These calculated values have been blurred a little, so none is exact

With approximate r2SCAN, we obtain for Br_i migration in tetragonal SnO (singly positive) an E_mig within the (0 0 1) plane of 0.38 eV.
With approximate HSE06, we obtain for the (C_O + La_Al) complex in alpha-Al2O3 (remark: C_O–La_Al(+4) may not be converged; the host may rearrange around C_O–La_Al(+2); the host may rearrange around C_O–La_Al(+4)) a transition level ε(4+/2+) measured from the VBM of 1.61 eV.
Calculations on C on Si's site next to interstitial F in 4H-SiC in P63mc with approximate HSE06 (remark: C_Si–F_i can rearrange into a lower defect) yield a binding energy of the complex (n-type limit, EF = Ec, isolated defects minus complex) of -0.4 eV.
With approximate HSE06, we obtain for Al on Zr's site next to Ge on Zr's site in monoclinic ZrO2 in P21/c (remark: the host may rearrange around Al_Zr–Ge_Zr(+1); the host may rearrange around Al_Zr–Ge_Zr(+2)) a transition level ε(2+/+) measured from the VBM of 0.29 eV.